1L PbI₂/Y (0001) was studied in ML-r²SCAN+rVV10, where its work per unit area to rigidly separate the interface equals 3.15 J m-2.
orthorhombic Al1 Au1 Eu1 (Pnma) was studied in ML-r2SCAN, where its estimated E_g equals 0.00 eV.
The (11-26) surface of Sc3Fe7Co2 (R-3m) was studied in ML-r2SCAN, where its specific surface energy equals 2.22 J m-2.
Within ML-HSE06, rhombohedral Br7 Cl5 Fr2 Mn3 U1 (R3) is found to have an estimated E_g of 3.07 eV.